Rough figures, taken from calculations and perturbed at random.

Approximate HSE06 puts the (+/−) transition level above the valence band for a defect pair of a substitutional S dopant and a substitutional Sb dopant in alpha-germanium (remark: at or just beyond a band edge in HSE06) at about 0.54 eV.
Entry for a defect pair of In replacing Ga and Ti replacing Ga in monoclinic gallium oxide: approximate r2SCAN (+/0) donor level above the valence band = about 3.2 eV.
This section concerns Ta on Hf's site next to interstitial H in HfO2 (Pca21), whose (2+/0) transition level above the valence band in approximate HSE06 is about 3.5 eV.
The approximate HSE06 value of the (−/2−) double acceptor level above the valence band for Sc on Al's site next to a vacancy of N in wurtzite AlN (P63mc) is about 4.9 eV.
